Learned estimates of DFT results for materials that may not exist (not first-principles results).

## Y3CuGeSe7 (space group P6_3), Fe at the Y position, in the growth that favours it most
ML-r²SCAN with HSE06 band edges results
remark: further charges may be stable
formation energy for EF in the middle of the band gap: 1.21 eV

## Sr2Rh12Sb7 (space group P-6), neutral Sb vacancy, Sb-rich
ML-r2SCAN results
formation enthalpy: 3.24 eV